Q: What does ML-r²SCAN give for Ir2AuIn4 (space group R-3m)?
A: The interband ε2 at 1.5 eV is 21.

Q: What does ML-r²SCAN give for ScTc2Ni3N3 (space group P4/mmm)?
A: The interband ε2 at 1.5 eV is 24.

Q: What does ML-r²SCAN give for SiRuAuPt (space group Pmmm)?
A: The interband ε2 at 1.5 eV is 25.

Task: estimate the ML-r²SCAN result for B4Hf3Pd (space group Pmmm).
Answer: interband ε2 at 1.5 eV 22

Task: estimate the ML-r²SCAN result for Ir2Al3 (space group P-3m1).
Answer: interband ε2 at 1.5 eV 13

Q: What does ML-r²SCAN give for LaPt4Zn6 (space group I222)?
A: The interband ε2 at 1.5 eV is 26.

Q: What does ML-r²SCAN give for Y3Mg3Al6Ge4Pt2 (space group P-62m)?
A: The interband ε2 at 1.5 eV is 23.

Q: What does ML-r²SCAN give for CaPt2Ti4 (space group I4/mmm)?
A: The interband ε2 at 1.5 eV is 27.

Task: estimate the ML-r²SCAN result for ZrMnFe4 (space group F-43m).
Answer: interband ε2 at 1.5 eV 35

Task: estimate the ML-r²SCAN result for LaCu3Pd4O12 (space group Im-3).
Answer: interband ε2 at 1.5 eV 9

Task: estimate the ML-r²SCAN result for YAu5Al2 (space group Immm).
Answer: interband ε2 at 1.5 eV 25

Q: What does ML-r²SCAN give for ScAu2 (space group P6/mmm)?
A: The interband ε2 at 1.5 eV is 16.